Estimated by a model fitted to DFT

1. monoclinic HfO2, complex of nickel in place of one hafnium atom and tin on the hafnium site: ML-HSE06 (remark: shallow levels aren't counted) distance of the -2/-4 level below the conduction band 0.89 eV
2. silicon, nearest-neighbour configuration of one K atom in an interstitial position and an extra C atom between lattice sites: ML-estimated HSE06 (remark: shallow levels aren't counted) +1/0 transition level relative to the CBM (downward) 0.49 eV
3. ceria (CeO2), Si on Ce's site next to Te on O's site: ML-HSE06 (remark: shallow levels aren't counted) distance of the +4/+2 level below the conduction band 2.29 eV
4. alpha-Al2O3 (space group R-3c), one Se atom in place of a host O atom next to substitutional Sn on the Al site: ML-estimated HSE06 (remark: shallow levels aren't counted) distance of the +1/-1 level below the conduction band 2.4 eV